Learned estimates of DFT results for possibly hypothetical materials:

Calculations on Y2C2Se [C2/c] with ML-DFT-r2SCAN yield a resistivity times mean free path of 43.4 ×10⁻¹⁶ Ω m².
With ML-DFT-r2SCAN, we obtain for Pd2Rh3Pt [R-3m] a width of hyperbolic range of 0.000 eV.
Calculations on Be$_3$In$_2$(SeS$_3$)$_6$ [P2$_1$/c] with ML-r2SCAN and HSE06 yield a strongest infrared line's intensity of 1551 km/mol.
Calculations on BaMg(CN2)2 [Pbca] with ML-r2SCAN shifted to the HSE06 gap yield an onset of direct absorption at 10 per μm of 5.73 eV.
With ML-r2SCAN+U, we obtain for ZnFe(SeO4)2 [I-4m2] a distance to the next conduction band of its spin of 1.27 eV.
Calculations on La3HfH4 [Cmmm] with ML-DFT-r2SCAN yield an elastic constant (C66) of 28.2 GPa.
Calculations on Ca$_2$YInO$_5$ [P2$_1$] (at a temperature of 300 K) with ML-r2SCAN+U yield a lattice thermal conductivity in 100 nm grains of 2.12 W/(m K).
With ML-r2SCAN+U and HSE06, we obtain for Mg$_7$NiSi$_4$O$_{16}$ [P$\bar{1}$] a strongest infrared line of 890 cm-1.
Calculations on CeFeS$_3$ [P2$_1$/m] with ML-DFT-r2SCAN yield a rms Fermi velocity of 0.98 ×10⁵ m/s.
With ML-r2SCAN, of the electrons alone, at long wavelengths, we obtain for CaTiO3 [Cmc21] a refractive index of 2.27.
With ML-DFT-r2SCAN, we obtain for Ba$_3$RhZn$_3$ [Cmcm] a Debye temperature of 140 K.
Calculations on the monoclinic ScTaO$_4$(010)/rhombohedral KHoS$_2$(0001) interface with ML-r2SCAN+rVV10 yield an interface dipole of 1.17 eV.
Calculations on CaNi$_2$As$_2$ [I4/mmm] with ML-DFT-r2SCAN yield a width of hyperbolic range of 0.000 eV.
With ML-r2SCAN+rVV10, we obtain for Mo(110) on BaSO4(001) (baryte structure) a spacing of 2.23 Å.
Calculations on the orthorhombic P$_2$O$_5$(100)/orthorhombic MgB$_7$(011) interface with ML-r2SCAN+rVV10 yield an interface dipole of -0.66 eV.
With ML-DFT-r2SCAN, we obtain for NaBaF$_3$ [Pm$\bar{3}$m] (at a temperature of 300 K) an isochoric heat capacity of 2.41 MJ/(m³ K).